These calculated values have been blurred a little, so none is exact

| Formula | Space group | System | Method | Remark | Result |
|---|---|---|---|---|---|
| zinc-blende InP | - | Sn interstitial migration, q = 0 | approximate r²SCAN | - | migration barrier (in all three dimensions) 0.85 eV |
| zinc-blende ZnS | - | vacancy-mediated Al diffusion on the Zn sublattice, q = -1 | approximate r²SCAN | - | migration barrier (in all three dimensions) 2.02 eV |
| GaP | F-43m | Si migration by the interstitial mechanism, zinc-blende, charge 0 | approximate r²SCAN | - | migration barrier (in all three dimensions) 0.81 eV |
| hcp Co | - | vacancy-mediated Ti diffusion on the Co sublattice | approximate r²SCAN | - | migration barrier (in all three dimensions) 0.92 eV |
| La2O3 | P-3m1 | Ni migration by the interstitial mechanism, hexagonal, charge 0 | approximate r²SCAN | - | migration barrier (within the (0 0 1) plane) 1.25 eV |
| SiC | F-43m | Br migration by the interstitial mechanism, 3C, charge -1 | approximate r²SCAN | The final single points moved r2SCAN's barrier by -0.14 eV, so it depends on the k-points, or on which electronic state a run finds | migration barrier (in all three dimensions) 1.49 eV |
| bixbyite Y₂O₃ | - | Ti interstitial migration, q = +2, unpaired electrons: 2 | approximate r²SCAN | - | migration barrier (in all three dimensions) 2 eV |
| bulk 2H-WSe₂ | - | vanadium interstitial migration, q = +2, unpaired electrons: 3 | approximate r²SCAN | r2SCAN's barrier changed by -0.15 eV from the smaller supercell to the larger, so it may not be converged in the cell's size; In r2SCAN, at the lowest form or the saddle, the supercell's whole layers have slid past each other by 0.3 Å, which one atom in a real crystal can't cause, so the real barrier may differ | migration barrier (within the (0 0 1) plane) 1.38 eV |
| bixbyite Sc₂O₃ | - | Ti interstitial migration, q = +2, unpaired electrons: 2 | approximate HSE06 | - | migration barrier (in all three dimensions) 2.42 eV |
| wurtzite ZnO | - | Ge interstitial migration, q = +2 | approximate HSE06 | In r2SCAN a form with the displaced host atom further from the guest, or the host further rearranged, lies up to 0.3 eV below the lowest compact form | migration barrier (within the (0 0 1) plane) 0.3 eV |
| corundum Al₂O₃ | - | La interstitial migration, q = +3 | approximate r²SCAN | r2SCAN's barrier changed by -0.49 eV from the smaller supercell to the larger, so it may not be converged in the cell's size; In r2SCAN a form with the displaced host atom further from the guest, or the host further rearranged, lies up to 0.6 eV below the lowest compact form | migration barrier (in all three dimensions) 4.38 eV |
| rutile TiO₂ | - | Zn interstitial migration, q = +2 | approximate HSE06 | - | migration barrier (along [0 0 1]) 0.53 eV |
| ZnTe | F-43m | P migration by the vacancy mechanism, zinc-blende, on Te's site, paired with a vacancy of Te, charge -1 | approximate HSE06 | - | migration barrier (in all three dimensions) 2.64 eV |
| orthorhombic Si₂N₂O | - | La interstitial migration, q = +3 | approximate r²SCAN | - | migration barrier (along [0 0 1]) 1.57 eV |
| bulk 2H-MoS₂ | - | Co interstitial migration, q = +1, unpaired electrons: 2 | approximate r²SCAN | - | migration barrier (within the (0 0 1) plane) 0.27 eV |
| ZrO2 | P21/c | F migration by the vacancy mechanism, monoclinic, on O's site, paired with a vacancy of O, charge +1 | approximate HSE06 | - | migration barrier (within the (1 0 0) plane) 2.5 eV |